hexagonal GeO₂Zr₃ [P6₃/mmc] by ML-r2SCAN+rVV10 -> atomic volume 15 A^3/atom
monoclinic In₂Ni₃Si₂ [P2₁/m] by ML-r²SCAN -> atomic volume 15 A^3/atom
Ba6Mn4ZnCu2Ag3 [I4/mmm] by ML-r²SCAN -> atomic volume 30 A^3/atom
Ca6Ir3Zn [Cm] by ML-r²SCAN -> atomic volume 26 A^3/atom
tetragonal Al₄Ca₅In [P4/mmm] by ML-r²SCAN -> atomic volume 26 A^3/atom
Li2GaSb [F-43m] by ML-r2SCAN+rVV10 -> atomic volume 19 A^3/atom
orthorhombic Ga₂PtTe₂ [Ibam] by ML-GGA-PBEsol -> atomic volume 24 A^3/atom
orthorhombic Au₅SnZn₆ [Cmmm] by ML-r²SCAN -> atomic volume 17 A^3/atom
tetragonal B₄Ta₃ [P4̄m2] by ML-r²SCAN -> atomic volume 10 A^3/atom
Mn2PdAu3 [Cmmm] by ML-r²SCAN -> atomic volume 16 A^3/atom
monoclinic MgO₂RhTaTh₃ [P2₁] by ML-r²SCAN -> atomic volume 20 A^3/atom
CaGdTiNbO7 [Imma] by ML-r²SCAN -> atomic volume 12 A^3/atom
PdS [Pmmn] by ML-r2SCAN+rVV10 -> atomic volume 18 A^3/atom
hexagonal GeIn₁₄Te [P6̄m2] by ML-r²SCAN -> atomic volume 27 A^3/atom
orthorhombic AlMgPTe [Pmn2₁] by ML-HSEsol -> atomic volume 25 A^3/atom
tetragonal Ca₂GaInP₂ [P4mm] by ML-r²SCAN -> atomic volume 24 A^3/atom
tetragonal CsFrS [P4/nmm] by ML-rev-vdW-DF2 -> atomic volume 43 A^3/atom
BaV3S4 [Pm-3n] by ML-r2SCAN+rVV10 -> atomic volume 19 A^3/atom
tetragonal Ag₁₀AuCd₂Pd₁₇Sc₆ [P4/m] by ML-r²SCAN -> atomic volume 16 A^3/atom
cubic AgCaGeSr [F4̄3m] by ML-r²SCAN -> atomic volume 26 A^3/atom
cubic Mg₃OSc₃ [Fd3̄m] by ML-r²SCAN -> atomic volume 19 A^3/atom
LuP5O12 [P-1] by ML-r2SCAN+U -> atomic volume 14 A^3/atom
Ca2Ir2Ge2B [I-42m] by ML-r²SCAN -> atomic volume 19 A^3/atom
CoPd5Au [P4/mmm] by ML-r²SCAN -> atomic volume 15 A^3/atom